Machine-learning estimates, not calculations

When P63/mmc Tc(10-11) on P63mc KSnAs(10-10) is calculated with surrogate r²SCAN+rVV10 (remark: this method failed a lab check: work of separation), the interface separation energy is 2.2 J m-2.

When cubic MgPd(100) grown on hexagonal YCu5(10-10) is calculated with surrogate r²SCAN+rVV10, the interface separation energy is 3.5 J m-2.

We ran surrogate r²SCAN+rVV10 on trigonal Ni2In3(0001) grown on rhombohedral As(0001) and found that its interface separation energy is 0.7 J m-2.

We ran surrogate r²SCAN+rVV10 on trigonal Ti2O(01-11) grown on tetragonal Nb3B2(111) and found that its interface separation energy is 4.4 J m-2.

When hexagonal Ti(0001) grown on triclinic Ca2V2O7(001) is calculated with surrogate r²SCAN+rVV10 (remark: this method failed a lab check: work of separation), the interface separation energy is 3.2 J m-2.

We ran surrogate r²SCAN+rVV10 on cubic NiSi2(110) grown on cubic V(100) and found that its interface separation energy is 3.8 J m-2.

When P63/mmc Tm(0001) on I4/mmm TiGa3(112) is calculated with surrogate r²SCAN+rVV10, the interface separation energy is 2.9 J m-2.

We ran surrogate r²SCAN+rVV10 on monoclinic MoTe2(001) grown on cubic Rb2PbCl6(111) (remark: this method failed a lab check: work of separation) and found that its interface separation energy is 0.2 J m-2.

We ran surrogate r²SCAN+rVV10 on cubic MgPd(110) grown on orthorhombic GaO2H(100) (remark: this method failed a lab check: work of separation) and found that its interface separation energy is 0.7 J m-2.

We ran surrogate r²SCAN+rVV10 on hexagonal Be(10-10) grown on cubic RuGe(100) (remark: this method failed a lab check: work of separation) and found that its interface separation energy is 3.6 J m-2.

We ran surrogate r²SCAN+rVV10 on hexagonal Zr3Al3C5(0001) grown on orthorhombic ThSe2(001) (remark: this method failed a lab check: work of separation) and found that its interface separation energy is 1.5 J m-2.

We ran surrogate r²SCAN+rVV10 on cubic Nb3Ge(110) grown on monoclinic TaSb2(001) and found that its interface separation energy is 3.5 J m-2.

We ran surrogate r²SCAN+rVV10 on cubic TbTe(100) grown on cubic MgO(100) (remark: this method failed a lab check: work of separation) and found that its interface separation energy is 0.3 J m-2.

We ran surrogate r²SCAN+rVV10 on TiSi2(001) (Fddd) grown on rhombohedral Bi4Se3(0001) and found that its interface separation energy is 0.8 J m-2.

When hexagonal Ti3Se4(10-10) grown on cubic V3Sb(110) is calculated with surrogate r²SCAN+rVV10, the interface separation energy is 2.9 J m-2.

When Fm-3m Na2S(110) on I-42d CuGaSe2(110) is calculated with surrogate r²SCAN+rVV10, the interface separation energy is 0.6 J m-2.

When a Ca(111) coating on Y2Si2O7(111) (thortveitite type) is calculated with surrogate r²SCAN+rVV10 (remark: this method failed a lab check: a work of adhesion's change between two substrates), the work of interfacial separation per unit area is 1.4 J m-2.

When tetragonal FePt(100) grown on hexagonal MoS2(0001) is calculated with surrogate r²SCAN+rVV10 (remark: this method failed a lab check: work of separation), the interface separation energy is 1.5 J m-2.

When cubic DyH2(111) grown on cubic V3Si(100) is calculated with surrogate r²SCAN+rVV10, the interface separation energy is 2.5 J m-2.

When Pm-3m LuPd(110) on Pa-3 PdAs2(100) is calculated with surrogate r²SCAN+rVV10, the interface separation energy is 2.5 J m-2.

When cubic Na(110) grown on orthorhombic CaPtO3(110) is calculated with surrogate r²SCAN+rVV10 (remark: this method failed a lab check: work of separation), the interface separation energy is 2.7 J m-2.

We ran surrogate r²SCAN+rVV10 on orthorhombic LaRh(001) grown on trigonal La2O3(0001) (remark: this method failed a lab check: work of separation) and found that its interface separation energy is 1.1 J m-2.

When cubic Li2Se(110) grown on tetragonal AgLaOS(102) is calculated with surrogate r²SCAN+rVV10, the interface separation energy is 0.8 J m-2.

We ran surrogate r²SCAN+rVV10 on F-43m AlP(110) on Pnma NdGaO3(110) and found that its interface separation energy is 1.6 J m-2.